Estimated by a model fitted to DFT

4H-SiC (P63mc), nearest-neighbour pair of Sc on the Si sublattice and Cl substituting for C by surrogate HSE06 (remark: shallow levels aren't counted) -> transition level above valence band (+2/+1) 2.3 eV
α-quartz SiO2, complex of Be substituting for Si and Hf in place of one Si atom by estimated HSE06 (remark: shallow levels aren't counted) -> E(+1/0) − E_VBM 0.06 eV
monoclinic HfO2, one Fe atom in an interstitial position and one W atom in place of a host Hf atom side by side by estimated HSE06 (remark: shallow levels aren't counted) -> transition level for +5/+4 relative to the VBM 1.28 eV